Estimates for ideal, clean interfaces

bcc W(110) with a BaAg2(011) overlayer by ML-predicted r2SCAN+rVV10 -> work of separation 2.1 J/m²
Ir(110) with a Ti6Ge5(010) overlayer by ML-predicted r2SCAN+rVV10 -> work of separation 5.7 J/m²